To the reader: each result here is what a machine-learned model estimates the named functional would give, not a calculation or measurement. Some random noise has been added.

Property: complex binding energy (sum of the two neutral formation energies minus that of the neutral pair); system: rutile GeO2 containing an extra Ni atom between lattice sites and one P atom in place of a host O atom as nearest neighbours; estimated HSE06 value: 3.02 eV.
This section concerns Hf occupying one Zn site adjacent to Sb occupying one O site in ZnO, whose defect binding energy (pair and separate parts all uncharged, positive means bound) in estimated HSE06 is 0.76 eV.
Note on N on the O sublattice in the first coordination shell of Re occupying one Mg site in rock-salt MgO (remark: all defects neutral): binding energy with estimated HSE06 is about 4.4 eV.
Estimated HSE06 predicts the binding energy (separated minus paired, all defects neutral) for Bi on the N sublattice adjacent to a single Ru atom replacing B in cubic BN to be 1.4 eV.
Evaluating the binding energy (energy released when two neutral defects form a neutral pair) for a complex of substitutional Te on the S site and an added H atom on top of the layer at nearest-neighbour separation in monolayer WS2 with estimated HSE06 gives 0.6 eV.
When Nb at an interstitial site paired with H substituting for O at nearest-neighbour distance in hafnon, HfSiO4 is treated with estimated HSE06, the neutral-pair binding energy is 2.38 eV.
For the pair binding energy (neutral charge states, negative if unbound) of the nearest-neighbour pair of P on the O sublattice and the Al_i defect in tetragonal SrTiO3, estimated HSE06 yields 3.35 eV.
Modelling a single Sn atom replacing Si and a single Bi atom replacing C in adjacent positions in the 3C-SiC lattice with estimated HSE06, one finds that the defect binding energy (pair and separate parts all uncharged, positive means bound) is about 0.6 eV.
The estimated HSE06 result for the neutral-state binding energy of P on the Si sublattice in the first coordination shell of an extra O atom between lattice sites in 4H-SiC is about 2.1 eV.
Checked the estimated HSE06 pairwise binding energy for the 1NN complex of a single C atom replacing As with the P-on-As substitution in zinc-blende BAs (remark: all defects neutral) and got 0.4 eV.
The predicted binding energy (separated minus paired, all defects neutral) for the nearest-neighbour pair of the Fe_i defect and Cl substituting for O in Cu2O (Pn-3m), using estimated HSE06, is 0.65 eV.
Note that the estimated HSE06 pairwise binding energy for the V_Si defect immediately neighbouring the Sb-on-Si substitution in 4H-SiC (remark: all defects neutral) is about 2.8 eV.
For the first-neighbour pair formed by one S atom in place of a host Te atom and the Ta interstitial in CdTe (F-43m), estimated HSE06 gives the association energy (energy released on pairing, with all species neutral) as 1.09 eV.
With the estimated HSE06 functional, the defect binding energy (pair and separate parts all uncharged, positive means bound) for the 1NN complex of interstitial N with the Sb vacancy in zinc-blende GaSb works out to 3.2 eV.
Note on the V_Se defect immediately neighbouring C at a site normally held by Se in WSe2 (P63/mmc): binding energy (neutral pair relative to its separate neutral parts, positive if bound) with estimated HSE06 is 0.4 eV.
Property: pair binding energy; system: rutile GeO2 containing W substituting for Ge and an interstitial Pt atom as nearest neighbours (remark: all defects neutral); estimated HSE06 value: 2.60 eV.
The estimated HSE06 result for the binding energy (neutral pair relative to its separate neutral parts, positive if bound) of the first-neighbour pair formed by the Na_i defect and a single Sb atom replacing Zn in ZnTe is 1.0 eV.
